These calculated values have been blurred a little, so none is exact

WSe2 (space group P63/mmc), Mg(i) in the +2 charge state, bulk 2H by approximate r2SCAN → migration barrier (within the (0 0 1) plane) 1.1 eV
BN, +3 state of Al atom at an interstitial site, hexagonal by approximate r2SCAN → energy barrier for diffusion (excluding formation) (within the (0 0 1) plane) 0.73 eV
Y3Al5O12, Zr(i) in charge state +2, garnet by approximate HSE06 (remark: At the highest saddle the closed shell isn't the lowest electronic state; If the spin changes on the way, to 2 unpaired electrons, the barrier in r2SCAN could be as low as 1.94 eV; If the spin changes on the way, to 2 unpaired electrons, the barrier in HSE06 could be as low as 2.12 eV) → rate-limiting migration barrier (in all three dimensions) 1.97 eV
α-Al2O3, Ta atom at an interstitial site in charge state +2, unpaired electrons: 1 by approximate r2SCAN → long-range migration barrier (along [0 0 1]) 2.97 eV